These calculated values have been blurred a little, so none is exact.

In the approximate r²SCAN description of zirconium substituting for hafnium paired with sulfur substituting for oxygen (Zr_Hf–S_O) in monoclinic HfO2 (No. 14) (remark: S_O–Zr_Hf(+6) has rearranged away from the named sites; S_O–Zr_Hf(+6) may not be converged), the (+6/+4) level relative to the valence band maximum is 0.58 eV.
For N on O's site next to N on O's site in InGaZnO4 (P2/m, an ordered alloy) (remark: the host may rearrange around N_O(+2)), we find the approximate PBE0 pair binding energy for N_O^{0} + N_O^{+2} -> (N_O-N_O)^{+2} (positive = bound) to be about 2.41 eV.
The approximate HSE prediction for the pair binding energy for Te_As^{+1} + Te_As^{+1} + 2 e⁻ -> (Te_As-Te_As)^{0} (positive = bound) of tellurium substituting for arsenic paired with tellurium substituting for arsenic (Te_As–Te_As) in AlAs (remark: the host may rearrange around Te_As–Te_As(0)) is 0.12 eV.
When thallium substituted for germanium or silicon at the interface of Si0.5Ge0.5 grown on Si(111) (1.95×10¹⁴ per cm²) (remark: the alloy is an ordered stand-in) is treated with approximate r²SCAN, the E_seg (from bulk Si) is -0.16 eV.
Applied to N migration by the interstitial mechanism in ZnS (F-43m, zinc-blende, charge +1, unpaired electrons: 2) (remark: If the spin changes on the way, to 0 unpaired electrons, the barrier in r2SCAN could be as low as 1.32 eV; If the spin changes on the way, to 0 unpaired electrons, the barrier in HSE06 could be as low as 1.35 eV; In r2SCAN, in the smaller cell, this record's own spin lies at only 1.59 eV at the highest saddle of the path with 0 unpaired electrons), approximate HSE gives the migration barrier in all three dimensions as about 1.7 eV.
Result for the B-on-Si defect in atomic layer 3 (site 2, next to 4 Si atoms) of the Si/amorphous Ti0.50Si0.50 junction, sample 10, approximate HSE06 (Ansatz, unrelaxed) level, segregation energy E_seg from the bulk: -0.6 eV.
Approximate HSE puts the pair binding energy for As_Te^{-1} + Ga_Cd^{+1} -> (As_Te-Ga_Cd)^{0} (positive = bound) for gallium substituting for cadmium paired with arsenic substituting for tellurium (Ga_Cd–As_Te) in CdTe at about 0.82 eV.
